Estimates for ideal, clean interfaces

At the ML-estimated r2SCAN+rVV10 level, P6/mmm BaAg5(11-21) on P21/m TiS3(101) (remark: this method failed a lab check: work of separation) shows a work of interfacial separation of 0.94 J/m².

At the ML-estimated r2SCAN+rVV10 level, hexagonal Pd2Si(10-10) with an orthorhombic Y3Ge5(010) overlayer shows a work of interfacial separation of 2.48 J/m².

At the ML-estimated r2SCAN+rVV10 level, cubic CdS(100) with a cubic TiC(100) overlayer (remark: this method failed a lab check: work of separation) shows a work of interfacial separation of 0.78 J/m².

According to ML-estimated r2SCAN+rVV10, P63/mmc Os(0001) on Pm-3m Cu3Au(111) has a work of interfacial separation of 4.21 J/m².

According to ML-estimated r2SCAN+rVV10, Fm-3m Yb(111) on Imma Ca3GeO(110) (remark: this method failed a lab check: work of separation) has a work of interfacial separation of 1.32 J/m².

At the ML-estimated r2SCAN+rVV10 level, rhombohedral Pd20Te7(01-12) with an orthorhombic ScGe(010) overlayer shows a work of interfacial separation of 2.56 J/m².

According to ML-estimated r2SCAN+rVV10, Ba(110) on rhombohedral trifluoride-structured AlF3(01−12) (remark: this method failed a lab check: a work of adhesion's change between two substrates) has a work of separation (WoS) of 0.92 J/m².

According to ML-estimated r2SCAN+rVV10, P63/mmc Zr2InN(0001) on P4/mmm NbIr(110) has a work of interfacial separation of 5.01 J/m².

At the ML-estimated r2SCAN+rVV10 level, cubic PrH2(110) with a tetragonal W5Si3(110) overlayer shows a work of interfacial separation of 2.34 J/m².

At the ML-estimated r2SCAN+rVV10 level, cubic FeSi(100) with an orthorhombic CaTi2O4(001) overlayer (remark: this method failed a lab check: work of separation) shows a work of interfacial separation of 2.2 J/m².

According to ML-estimated r2SCAN+rVV10, hexagonal YSi2(10-11) with a hexagonal Hf5Si3(10-10) overlayer has a work of interfacial separation of 2.93 J/m².

According to ML-estimated r2SCAN+rVV10, orthorhombic Ca2Sn(100) with a cubic HfC(100) overlayer (remark: this method failed a lab check: work of separation) has a work of interfacial separation of 0.98 J/m².

According to ML-estimated r2SCAN+rVV10, Ce(111) on Ga2O3(010) (β-gallia type) (remark: this method failed a lab check: a work of adhesion's change between two substrates) has a work of separation (WoS) of 3.19 J/m².

At the ML-estimated r2SCAN+rVV10 level, C2/m Nb6C5(11-1) on C2/m Ni3Sn4(001) shows a work of interfacial separation of 2.77 J/m².

At the ML-estimated r2SCAN+rVV10 level, orthorhombic LaRhO3(110) with a cubic SrHg(111) overlayer (remark: this method failed a lab check: work of separation) shows a work of interfacial separation of 2.66 J/m².

According to ML-estimated r2SCAN+rVV10, hexagonal WC(10-10) with a cubic RuAl(111) overlayer has a work of interfacial separation of 4.86 J/m².

According to ML-estimated r2SCAN+rVV10, hexagonal C(0001) with a cubic NbIr3(110) overlayer has a work of interfacial separation of 0.99 J/m².

According to ML-estimated r2SCAN+rVV10, P6/mmm TiB2(10-12) on Pm-3m TmMg(100) has a work of interfacial separation of 3.64 J/m².

According to ML-estimated r2SCAN+rVV10, tetragonal AlGaAs2(112) [zincblende (110)] with a cubic La2O3(110) overlayer has a work of interfacial separation of 1.61 J/m².

At the ML-estimated r2SCAN+rVV10 level, P6/mmm YCu5(10-10) on I41md NbAs(001) shows a work of interfacial separation of 3.23 J/m².

According to ML-estimated r2SCAN+rVV10, trigonal CaIr2P2(10-10) with a tetragonal Zr9S2(001) overlayer (remark: this method failed a lab check: work of separation) has a work of interfacial separation of 3.14 J/m².

At the ML-estimated r2SCAN+rVV10 level, R-3m CuInO2(01-12) on F-43m TaRuSb(110) shows a work of interfacial separation of 2.2 J/m².

According to ML-estimated r2SCAN+rVV10, W(110) (Im-3m) with a rhombohedral Ni3Se2(10-11) overlayer has a work of interfacial separation of 2.78 J/m².

At the ML-estimated r2SCAN+rVV10 level, cubic TbMg(100) with an orthorhombic CrB(111) overlayer shows a work of interfacial separation of 3.28 J/m².